Surrogate-model predictions

With ML-estimated HSE06, we obtain for an extra K atom between lattice sites paired with Ca occupying one Hf site at nearest-neighbour distance in monoclinic HfO2 (space group P21/c) (remark: shallow levels aren't counted) a location of ε(+1/-1) above the valence band edge of 1.01 eV.
Calculations on La replacing a Zr atom paired with a Be atom at an interstitial site in monoclinic ZrO2 (space group P21/c) with estimated HSE06 (remark: shallow levels aren't counted) yield a CBM-referenced depth of ε(+2/+1) of 4.83 eV.